Estimated by a model fitted to DFT

Compound, Symmetry, System, Functional, Result
InGaZnO4, P2/m, "+2 state of diffusing Ca interstitials, ordered crystalline", ML-predicted r2SCAN, long-range migration barrier 1.19 eV
Si2N2O, Cmc21, "interstitially diffusing Se in charge state +1, orthorhombic", ML-estimated r2SCAN, migration barrier 0.73 eV
C, Fd-3m, "interstitial antimony diffusion, diamond-cubic, charge +1", estimated r2SCAN, hopping barrier for long-range diffusion 5.73 eV
TiN, Fm-3m, "Ru_N + V_N complex, rock-salt", ML-r2SCAN, migration barrier 3.79 eV